formula & functional & free energy change per solute atom on segregation from the bulk to grain boundaries [eV] \\
\hline
Sc in Al at 700 K & ML-r²SCAN & -0.37 \\
Al(P) alloy at 550 K & ML-r²SCAN & -0.59 \\
S in Cu at 700 K & ML-r²SCAN & -0.96 \\
In in Al at 500 K & ML-r²SCAN & -0.51 \\
W(Mg) alloy at 500 K & ML-r²SCAN & -0.80 \\
Au(Zn) alloy at 700 K & ML-r²SCAN & -0.19 \\
Mo(K) alloy at 550 K & ML-r²SCAN & -2.29 \\
Cr in Pt at 700 K & ML-r²SCAN & 0.07 \\
Co in hcp Co at 500 K & ML-r²SCAN & -0.10 \\
Pt(Mg) alloy at 700 K & ML-r²SCAN & 0.04 \\
Mo(Sr) alloy at 550 K & ML-r²SCAN & -2.24 \\
Pt(Li) alloy at 600 K & ML-r²SCAN & 0.02 \\